francium magnesium fluoride (FrMgF3) in P6_3/mmc, no. 194 | ML-r2SCAN+SOC | spin splitting of the conduction band 0 meV
Sc-Pd-Ag compound ScPdAg2 in P4/mmm, no. 123 | ML-r2SCAN | minimum principal-axis bare plasma energy ħω_p,min 4.3 eV